Surrogate-model predictions

Compound, Space group, Case, Method, Result
theta-Al2O3, C2/m, Ga_Al-Ta_Al pair, ML-estimated HSE06, pair binding energy (Ga_Al(0) + Ta_Al(-2) → Ga_Al–Ta_Al(-2)) 0.32 eV
diamond-cubic Ge, Fd-3m, As-on-Ge substitution in the first coordination shell of Au on the Ge sublattice, surrogate HSE06, binding energy (attraction positive) for As_Ge(+1) + Au_Ge(-2) + e⁻ → As_Ge–Au_Ge(-2) 0.93 eV
MgO, Fm-3m, Sn on Mg's site next to interstitial C, ML-estimated HSE06, binding energy evaluated at the valence band's top -4.39 eV
diamond cubic Si, Fd-3m, nearest-neighbor pair of Pd substituting for Si and an Ag_Si substitution, ML-HSE06, fixed-charge binding energy (q = 0) 1.58 eV
bulk hexagonal BN, -, N on the B site next to a Na_i interstitial, ML-estimated HSE06, binding energy (positive if they attract) (N_B(+1) + Na_i(+1) → N_B–Na_i(+2)) -1.03 eV
wurtzite ZnO, -, Cd on Zn's site next to Li on Zn's site, ML-predicted HSE06, association energy for Cd_Zn(+1) + Li_Zn(-1) → Cd_Zn–Li_Zn(0) 0.63 eV
monoclinic ZrO2, -, As_Zr-Hf_Zr complex, ML-HSE06, binding energy (attraction positive) for As_Zr(-3) + Hf_Zr(0) → As_Zr–Hf_Zr(-3) 0.05 eV
α-SnO, -, "complex of substitutional Nb on the Sn sublattice and an extra, interstitial Co atom", ML-predicted HSE06, binding energy (Fermi level at mid-gap) -0.25 eV